Rough figures, taken from calculations and perturbed at random.

Q: What is the approximate r2SCAN metastable transition level above valence band (0/-1) for a pair made of an interstitial H atom and a F-for-O substitution in HZO (HfZrO4) (Pc, #7, ordered alloy)? A: 4.26 eV.
Approximate HSE06 | a Ge-for-La substitution in hexagonal lanthanum oxide | metastable transition level above valence band (0/-1) | about 2.7 eV
Approximate r2SCAN predicts the metastable transition level above valence band (-3/-4) for a pair made of a Si monovacancy and a Ti-for-Si substitution in beta-silicon nitride (remark: Ti_Si–v_Si(-4) may not be converged; Ti_Si–v_Si can rearrange into a lower defect) to be about 1.48 eV.
In the case of a pair made of a Sn-for-Si substitution and an As-for-Si substitution in quartz (silica) (P3221, #154) (remark: the host may rearrange around As_Si–Sn_Si(-1)), the metastable transition level above valence band (0/-1) from approximate r2SCAN is 2.88 eV.
If approximate r2SCAN is used for a pair made of an O monovacancy and a C-for-O substitution in o-hafnium oxide (Pca21, #29) (remark: C_O–v_O(+4) may not be converged), the resulting metastable transition level above valence band (+5/+4) is about 0.9 eV.
